Machine-learning estimates, not calculations

According to ML-estimated r2SCAN+rVV10, C2/c Cu6Sn5(001) on I4/mmm Pt2Si(100) has a separation work of 2.36 J/m².
At the ML-estimated r2SCAN+rVV10 level, Pa-3 PdAs2(111) on Fd-3m LiGa(111) shows a separation work of 2.01 J/m².
At the ML-estimated r2SCAN+rVV10 level, a tetragonal MnPd(110)/cubic GaAs(111)B junction (remark: this method failed a lab check: work of separation) shows a separation work of 2.08 J/m².
At the ML-estimated r2SCAN+rVV10 level, the V2C(111)/Cu(111) interface (remark: this method has passed no lab check, and failed one on pairs that react) shows an ideal work of separation (W_sep) of 3.16 J/m².
At the ML-estimated r2SCAN+rVV10 level, a cubic HoTe(100)/rhombohedral CuAlO2(01-12) junction (remark: this method failed a lab check: work of separation) shows a separation work of 0.96 J/m².
According to ML-estimated r2SCAN+rVV10, a rhombohedral Bi2Te3(0001)/cubic HgF2(111) junction has a separation work of 0.44 J/m².
At the ML-estimated r2SCAN+rVV10 level, P42/mnm TaO2(100) on C2/m Ni3Sn4(001) shows a separation work of 0.78 J/m².
At the ML-estimated r2SCAN+rVV10 level, a tetragonal LaOBr(001)/cubic AgBr(100) junction shows a separation work of 0.46 J/m².
According to ML-estimated r2SCAN+rVV10, P63/mcm Zr5Al3C(10-10) on Fm-3m KH(110) (remark: this method failed a lab check: work of separation) has a separation work of 0.98 J/m².
According to ML-estimated r2SCAN+rVV10, a hexagonal C(0001)/hexagonal AlB2(10-11) junction has a separation work of 0.38 J/m².
According to ML-estimated r2SCAN+rVV10, P63/mmc RhTe(10-10) on Fm-3m Pt(110) has a separation work of 2.51 J/m².
At the ML-estimated r2SCAN+rVV10 level, a rhombohedral RbLaO2(0001)/cubic Cs2TeBr6(111) junction shows a separation work of 0.29 J/m².
According to ML-estimated r2SCAN+rVV10, Fm-3m YH2(110) on C2/m Ni3Sn4(001) has a separation work of 1.78 J/m².
According to ML-estimated r2SCAN+rVV10, an ε-Ni3N(10-11)/orthorhombic FeAl6(100) junction has a separation work of 4.44 J/m².
At the ML-estimated r2SCAN+rVV10 level, a cubic SiC2N4(100)/trigonal SnSe2(0001) junction shows a separation work of 0.19 J/m².
According to ML-estimated r2SCAN+rVV10, a cubic SiC2N4(110)/orthorhombic Ag2GeO3(001) junction has a separation work of 0.73 J/m².
At the ML-estimated r2SCAN+rVV10 level, a cubic LaPd3(100)/tetragonal MoO2(100) junction shows a separation work of 2.02 J/m².
According to ML-estimated r2SCAN+rVV10, an orthorhombic YGe(111)/tetragonal TiAl(001) junction has a separation work of 3.38 J/m².
At the ML-estimated r2SCAN+rVV10 level, an orthorhombic BaAg2(011)/orthorhombic Ba3P4(100) junction (remark: this method failed a lab check: work of separation) shows a separation work of 0.95 J/m².
According to ML-estimated r2SCAN+rVV10, the Si2N2O(010)/Ba(110) interface (remark: this method failed its lab check) has an ideal work of separation (W_sep) of 2.15 J/m².
According to ML-estimated r2SCAN+rVV10, a hexagonal NbN(10-11)/hexagonal WB2(0001) junction has a separation work of 4.49 J/m².
At the ML-estimated r2SCAN+rVV10 level, a cubic Ir(100)/tetragonal Nb4N5(001) junction shows a separation work of 3.33 J/m².
According to ML-estimated r2SCAN+rVV10, a hexagonal Sr(10-10)/trigonal AlPO4(0001) junction (remark: this method failed a lab check: work of separation) has a separation work of 2.26 J/m².
At the ML-estimated r2SCAN+rVV10 level, P4/mmm SrNb4O6(001) on Fm-3m PbS(100) (remark: this method failed a lab check: work of separation) shows a separation work of 1.21 J/m².